Sr2LuIn6Au2 (P63/mmc) / ML-r2SCAN / hyperbolic bandwidth: 0.00 eV
La2Ir4ScBe3 (P-4m2) / ML-r2SCAN / hyperbolic bandwidth: 0.00 eV
TiNi6Ag (P4/mmm) / ML-r2SCAN / hyperbolic bandwidth: 0.00 eV
BaIr2Zn2B (P4/mmm) / ML-r2SCAN / hyperbolic bandwidth: 0.00 eV